All results below come from a machine-learned surrogate that estimates what the named method would give; none is a calculation or measurement. Some random noise has been added.

For the relaxed work of separation of an overlayer of Ru(0001) on HfO2(001) (tetragonal zirconia structure) with 7.9 nitrogen atoms per square nanometre at the buried interface (remark: this method failed a lab check: a work of adhesion's change between two substrates), surrogate r2SCAN+rVV10 yields 1.4 J m⁻².
The surrogate r2SCAN meta-GGA number for the relaxed separation work (lower of the values for leaving the impurity on the film or on the substrate) of the CuZn(110)/Mg-terminated KMgF3(001) (cubic perovskite type) interface after the addition of 2.1 carbon atoms per square nanometre (remark: not checked against measurements) is about 0.4 J m⁻².
Note that the surrogate r2SCAN+rVV10 relaxed separation work for Fe(110) on Zr-terminated ZrB2(0001) (aluminium diboride type) with oxygen at 2/3 monolayer coverage trapped beneath the film (remark: this method has passed no lab check, and failed one on pairs that react) is about 1.2 J m⁻².
Method: surrogate r2SCAN+rVV10; property: work of separation after relaxation; structure: an overlayer of Ni(111) on AlF3(11-20) (rhombohedral trifluoride type) with aluminum at an areal density of 5.8 nm^-2 at the buried interface (remark: this method failed a lab check: a work of adhesion's change between two substrates); value: 0.6 J m⁻².
Result for W(110) bonded to Hf-terminated SrHfO3(101) (orthorhombic perovskite type) with 7.5 boron atoms per square nanometre in between (remark: not checked against measurements), surrogate r2SCAN meta-GGA level, relaxed work of separation (impurity left on the energetically preferred surface): 1.5 J m⁻².
For the work of separation after relaxation for the Fe(110)/NiGe(011) (MnP type) interface with 4.7e14 nitrogen atoms per square centimetre (remark: this method has passed no lab check, and failed one on pairs that react), the surrogate r2SCAN+rVV10 value is about 2.35 J m⁻².
We consider CuPd(110) on WO2(100) (tugarinovite type) with nitrogen impurities at 3.6e14 cm⁻² between them (remark: not checked against measurements), for which the surrogate r2SCAN meta-GGA separation energy per unit area (after relaxation, impurity kept on the side that minimizes the energy) is about 1.5 J m⁻².
The surrogate r2SCAN meta-GGA relaxed film-substrate work of separation for ZrO2(001) (tetragonal zirconia structure) coated with Pd(111), with 7.7 atoms/nm² of boron at the boundary (remark: not checked against measurements) is 1.5 J m⁻².
Entry for Au(001) on W2C(101) (ζ-Fe2N type) with phosphorus at 9.4 atoms per nm² where the two meet (remark: this method has passed no lab check, and failed one on pairs that react): surrogate r2SCAN+rVV10 separation energy per unit area (after relaxation, impurity kept on the side that minimizes the energy) = 1.56 J m⁻².
In the surrogate r2SCAN+rVV10 description of Ag(111) on B-terminated TiB2(0001) (aluminium diboride type) with carbon at a coverage of 0.14 ML between them (remark: this method has passed no lab check, and failed one on pairs that react), the work of separation is 2.67 J m⁻².
Property: work of separation; system: the RuAl(110)-on-ScB2(10-11) (aluminium diboride type) interface carrying fluorine at 1/2 monolayer coverage (remark: this method has passed no lab check, and failed one on pairs that react); surrogate r2SCAN+rVV10 value: 0.4 J m⁻².
We report the surrogate r2SCAN meta-GGA interfacial work of separation (both surfaces relaxed, impurity retained by the one that binds it more strongly) for an interface holding silicon at a coverage of 0.62 ML between Cu(111) and In2O3(0001) (corundum structure) (remark: not checked against measurements) as about 1.9 J m⁻².
For a system consisting of Ta-terminated TaN(10-11) (tungsten carbide structure) covered first with sulfur at a coverage of 0.40 ML and then with Co(0001) (remark: not checked against measurements), the surrogate r2SCAN meta-GGA interfacial work of separation (both surfaces relaxed, impurity retained by the one that binds it more strongly) is about 2.06 J m⁻².
The surrogate r2SCAN+rVV10 number for the relaxed interfacial work of separation of Ag(001) in contact with W2C(111) (ζ-Fe2N type) across an interface containing chlorine at 6.1 atoms per nm² (remark: this method has passed no lab check, and failed one on pairs that react) is 0.7 J m⁻².
Result for Ag(001) bonded to TaN(10-10) (tungsten carbide structure) with sulfur at 3.2 atoms per nm² in between (remark: this method has passed no lab check, and failed one on pairs that react), surrogate r2SCAN+rVV10 level, work of separation after relaxation: 1.03 J m⁻².
Here the relaxed work of separation (impurity left on the energetically preferred surface) for a film of Co(0001) on WO3(001) (monoclinic tungsten trioxide type) with aluminum impurities at 7.4e14 cm⁻² at the interface (remark: not checked against measurements) is given by surrogate r2SCAN meta-GGA as 1.8 J m⁻².
[surrogate r2SCAN+rVV10] The work of separation (relaxed, with the impurity staying on whichever surface gives the lower energy) for TiN(001) on Ru-terminated RuSi(111) (caesium chloride type) with hydrogen at an areal density of 13.0 nm^-2 between them (remark: this method has passed no lab check, and failed one on pairs that react) is 1.3 J m⁻².
The surrogate r2SCAN meta-GGA data give the work of adhesion (energy per area to part the interface into relaxed surfaces, leaving the impurity where the energy is lower) for Sr-terminated SrHfO3(101) (orthorhombic perovskite type) coated with Au(111), with manganese at 1/3 monolayer coverage at the boundary (remark: not checked against measurements) as 0.96 J m⁻².
